Approximate values from a learned model for materials that may not exist

ML-r²SCAN+U run on Ba2YCr3O8 in P4/mmm finished: Drude plasma frequency = 1.64 eV